Provenance: each value below was estimated by a machine-learned model emulating the named method, and none was calculated or measured. Some random noise has been added.

Here the segregation energy per dopant atom for the Al_Ge substitutional defect at the buried interface of Ag (fcc)-covered Ge(111) (remark: an idealized interface) is given by surrogate r2SCAN as about -0.38 eV.
The surrogate r2SCAN value of the interface segregation energy (lowest-energy interface site minus semiconductor bulk site) for one lithium atom in an interstitial position at the interface between Al and Si(111) (remark: an idealized interface) is about -0.6 eV.
If you need the interfacial segregation energy (energy at the preferred interface site, taking the semiconductor interior as zero) for an interstitial cobalt atom at an interface site in the amorphous Al2Ti2O7/Si(100) stack (remark: an idealized interface; a learned potential made the glass), surrogate r2SCAN gives 0.1 eV.
The surrogate r2SCAN number for the dopant segregation energy of selenium occupying one Si site where Ba meets SiGe(110) (remark: an idealized interface) is -2.9 eV.
What does surrogate r2SCAN give for the interfacial segregation energy (energy at the preferred interface site, taking the semiconductor interior as zero) of the Mn_i defect at the interface of YNi (relaxed from COD 2106095) on Ge(110) (remark: an idealized interface)? about -2.93 eV.
Property: segregation energy per atom (most stable interface position minus a position inside the semiconductor); system: Sc3Si5 on Si(100) with an extra tungsten atom between lattice sites at the interface (remark: an idealized interface); surrogate r2SCAN value: -2.8 eV.
Next is hydrogen at an interstitial site at the interface between Cr3Ge and Ge(111) (remark: an idealized interface), where surrogate r2SCAN puts the bulk-to-interface transfer energy (dopant energy at the best interface site minus that in the semiconductor) at about -1.50 eV.
The surrogate r2SCAN segregation energy (negative when the best interface site is more stable than a site inside the semiconductor) for a single titanium interstitial located at the Si(100)/PdGa boundary (remark: an idealized interface) is -1.47 eV.
Surrogate r2SCAN predicts the bulk-to-interface segregation energy for the hydrogen interstitial placed at the HfSi (FeB type)-on-Ge(110) interface (remark: an idealized interface) to be -1.43 eV.
In surrogate r2SCAN, the solute segregation energy (energy with the dopant at its preferred interface site less that with it in the semiconductor) associated with an extra nitrogen atom between lattice sites at the junction of Mo3Ge and Ge(111) (remark: an idealized interface) is -1.8 eV.
Modelling an interstitial hafnium atom at the Ir/Si(111) interface (remark: an idealized interface) with surrogate r2SCAN, one finds that the segregation energy (negative when the best interface site is more stable than a site inside the semiconductor) is -3.06 eV.
Note on one sulfur atom in place of a host Si atom where YGe meets SiGe(100) (remark: an idealized interface): dopant segregation energy (positive if the dopant prefers the semiconductor interior to every interface site) with surrogate r2SCAN is -3.07 eV.
